Estimated by a model fitted to DFT

Crystal & Theory & Remark & Work of separation [J m⁻²] \\
\hline
Zr-terminated SrZrO$_{3}$(010)/Sc(0001) interface & estimated r2SCAN+rVV10 & this method failed a lab check: a work of adhesion's change between two substrates & 1.9 \\
cubic HfRu(110) on a rhombohedral CaCN$_{2}$(01$\bar{1}$2) substrate & estimated r2SCAN+rVV10 & this method failed a lab check: work of separation & 1.2 \\
tetragonal Nb$_{3}$B$_{2}$(111) on a hexagonal ZrNi$_{3}$(10$\bar{1}$0) substrate & estimated r2SCAN+rVV10 & - & 4.9 \\
Fm-3m LaS(100) on Fm-3m Th(111) & estimated r2SCAN+rVV10 & - & 1.4 \\